Machine-learning estimates, not calculations

Calculations on SnO2(110) covered by Zr(10-10) with estimated r2SCAN+rVV10 (remark: this method failed a lab check: work of separation) yield an interface separation energy of 3.61 J/m².
With estimated r2SCAN+rVV10, we obtain for TaNi3(100) covered by Ti2AlC(0001) an interface separation energy of 4.99 J/m².
With estimated r2SCAN+rVV10, we obtain for Bi2MoO6(100) covered by CuS2(110) (remark: this method failed a lab check: work of separation) an interface separation energy of 0.42 J/m².
Calculations on Ama2 Sr2GeSe4(100) on Cmcm NaAlF4(010) with estimated r2SCAN+rVV10 yield an interface separation energy of 0.43 J/m².